Estimates from a network trained on simulations (not first-principles results).

We ran ML-DFT-LDA on a (111)-oriented monoclinic copper iron sulfide CuFeS$_{4}$ surface [P2/m] and found that its vacuum work function is 5.57 eV.

We ran ML-r2SCAN meta-GGA on a (001)-oriented tetragonal strontium copper gold phosphide SrCuAuP surface [P4/nmm] and found that its vacuum work function is 3.84 eV.

We ran ML-r2SCAN meta-GGA on trigonal Ni$_{2}$In$_{12}$CrAl$_{14}$Ba$_{2}$ [P3m1] and found that its plasma frequency is 3.43 eV.

When the interface of Al$_{0.5625}$Ga$_{0.4375}$Sb with Al$_{0.4375}$Ga$_{0.5625}$As$_{0.125}$Sb$_{0.875}$ grown on In$_{0.375}$Ga$_{0.625}$As(001) is calculated with ML-HSE06 + SOC (remark: this method failed a lab check), the valence band offset E$_{v}$(Al$_{0.5625}$Ga$_{0.4375}$Sb) − E$_{v}$(Al$_{0.4375}$Ga$_{0.5625}$As$_{0.125}$Sb$_{0.875}$) is 0.05 eV.

We ran ML-r2SCAN on a learned potential's paths on migration of the Zn vacancy in monoclinic Zn$_{3}$AlO$_{7}$P [Cm] (ion charge: 2, path: the easiest) and found that its migration energy is 0.68 eV.

When cubic CaF$_{2}$(110) deposited on cubic SrCl$_{2}$(110) is calculated with ML-r2SCAN+rVV10 with HSE06 band edges, the valence band offset E$_{v}$(CaF$_{2}$) − E$_{v}$(SrCl$_{2}$) is -2.32 eV.

We ran ML-r2SCAN meta-GGA on cubic intermetallic Ni$_{3}$Ga$_{3}$Al [Ia$\bar{3}$d] and found that its enthalpy of formation is -0.44 eV/atom.

We ran ML-r2SCAN meta-GGA on hexagonal intermetallic Li$_{2}$MgGa [P6$_{3}$/mmc] and found that its modulus of elasticity in shear is 29.1 GPa.